Surrogate-model predictions

According to ML-predicted HSE06, Re on Hf's site next to a vacancy of Hf in monoclinic HfO2 (P21/c) has a pairing energy for Re_Hf^+1 + V_Hf^-4 → (Re_Hf-V_Hf)^-3 (positive means attraction) of 1.3 eV.
According to ML-HSE06, a nearest-neighbor Ru_Ge–N_i pair in Ge has a pairing energy for Fermi energy at the conduction band edge (positive means attraction) of 1.1 eV.